GaAl4N5 (space group Imm2), N on Al's site / ML-r²SCAN+rVV10 with HSE06 band edges (remark: further charges may be stable) / charge-state transition level (+1/0) referenced to the VBM 2.3 eV